Estimates, from a fitted model

Table. ML-estimated electron affinity E_A [electron volts].
RbTb2HO4 0.82
NdBe3P3 3.64
W0.25Te0.75O3 6.93
Ba4In6Se13 3.63
CH5N2Si0.04Sn0.96Br3 3.69
K3MgBrCl4 0.94
Na7Sc2Br13 2.49
Lu2Cd3Se6 4.12
SeS3Pb4 3.91
orthorhombic Sb2O2.99S0.01 (space group Pccn) 3.43
tetragonal MgSiAg2S4 (space group I-42m) 3.87
CdH4C3SIAs3 3.39
SnH6CNO3 2.46